Estimates from a network trained on simulations for real and hypothetical materials (not simulated directly)

| compound | method | unrelaxed work of separation W_sep [J/m2] |
|---|---|---|
| monolayer WSi2N4 on W(100) | ML-r2SCAN+rVV10 | 1.07 |
| monolayer HfSe2 on Os(0001) | ML-r2SCAN+rVV10 | 1.22 |
| monolayer MoSSe (S side down) on Y(10-10) | ML-r2SCAN+rVV10 | 3.02 |
| 1L PbI2/Sn(101) | ML-r2SCAN+rVV10 | 0.22 |
| 1L ZrS2/Au(100) | ML-r2SCAN+rVV10 | 0.73 |
| 1L SnO/Ti2CCl2 | ML-r2SCAN+rVV10 | 0.19 |
| 1L MoTe2/Re(0001) | ML-r2SCAN+rVV10 | 1.42 |
| 1L GeSe/Pt(111) | ML-r2SCAN+rVV10 | 2.17 |